According to ML-r2SCAN+U shifted to the HSE06 gap, SrTa<sub>4</sub>ZnWO<sub>12</sub> (C2/m, no. 12) has a direct-transition absorption onset at α = 10 × 10⁴ cm⁻¹ of 1.50 eV.